BiInSc3O8 (P-1) by ML-r²SCAN => phonon free energy at 1000 K -228 meV per atom
Hf6MoN8 (Fm-3m) by ML-r²SCAN => phonon free energy at 1000 K -233 meV per atom
ScAgCaSe3 (P2_1/m) by ML-r²SCAN => phonon free energy at 1000 K -448 meV per atom
CaSrBaP2 (Cmc2_1) by ML-r2SCAN+rVV10 => phonon free energy at 1000 K -424 meV per atom
Sc2ThS5 (Pnma) by ML-r²SCAN => phonon free energy at 1000 K -337 meV per atom
RbMg4As3 (P4/mmm) by ML-r²SCAN => phonon free energy at 1000 K -400 meV per atom
Mg2Ge7O16 (P-4b2) by ML-r²SCAN => phonon free energy at 1000 K -161 meV per atom
BiCaNa (P-4) by ML-r2SCAN+rVV10 => phonon free energy at 1000 K -491 meV per atom
Cs2PdO2 (Cmc21) by ML-r²SCAN => phonon free energy at 1000 K -412 meV per atom
Yb3Li2Ba9 (P-31m) by ML-r²SCAN => phonon free energy at 1000 K -623 meV per atom
Al6GaZn5 (P2/m) by ML-r²SCAN => phonon free energy at 1000 K -391 meV per atom
Sn2SmCl6 (C2/m) by ML-r²SCAN => phonon free energy at 1000 K -490 meV per atom
ZrK4Te4 (P4_2/nmc) by ML-r2SCAN+rVV10 => phonon free energy at 1000 K -554 meV per atom
ZnCaSi (P-6m2) by ML-r²SCAN => phonon free energy at 1000 K -369 meV per atom
VAl4MgO8 (R3m) by ML-r2SCAN+U => phonon free energy at 1000 K -123 meV per atom
Bi2GaZr6 (P-62m) by ML-r²SCAN => phonon free energy at 1000 K -425 meV per atom